## Pm-3m TbMg(100) on Pmn21 Cu2CdGeS4(010)
ML-r2SCAN+rVV10 results
remark: this method failed a lab check
ideal work of separation (W_sep): 3.32 J m⁻²

## Sc₃Si₅ on top of In₂AsP(001)
ML-r2SCAN results
areal energy density of the interface: 0.13 J m⁻²

## a-Al₀.₅₈La₀.₄₂O₁.₅
ML-r2SCAN+rVV10 results
remark: a learned potential made the glass
modulus of elasticity: 98 GPa

## Ag(110) [Fm3̄m]/Sr₄As₂O(101) [I4/mmm]
ML-r2SCAN+rVV10 with HSE06 band edges results
remark: this method failed a lab check
φ_Bn: 0.73 eV

## ZrAl₃(001) [I4/mmm]/AlInN₂(100) [Pmc2₁] [wurtzite (11-20)]
ML-r2SCAN+rVV10 with HSE06 band edges results
remark: this method failed a lab check
φ_Bn: 0.36 eV

## Pd₄CuInP (P4/mmm, tetragonal), neutral missing P atom (v_P), P-rich chemical potentials
ML-r2SCAN results
E_form: 1.89 eV

## Fe(110) on YAlO3(100) (orthorhombic perovskite structure)
ML-r2SCAN+rVV10 with HSE06 band edges results
φ_Bn: 3.04 eV

## a-Fe₀.₅₁Ti₀.₀₇B₀.₄₂
ML-r2SCAN results
remark: a learned potential made the glass
formation energy per atom: -0.11 eV per atom

## NaHF₂ (R3̄m, rhombohedral)
ML-r2SCAN results
estimated band-gap energy: 7.65 eV

## Sn₆GeF₁₆ (C2/c, monoclinic)
ML-r2SCAN results
remark: without LO-TO splitting
highest Γ-point phonon frequency: 601 cm⁻¹

## Zr7TiO16 (P1), (2-15) surface
ML-r2SCAN results
surface energy γ: 1.29 J m⁻²

## Sr2ZnSn3 (Cm)
ML-r2SCAN results
compression modulus: 41.1 GPa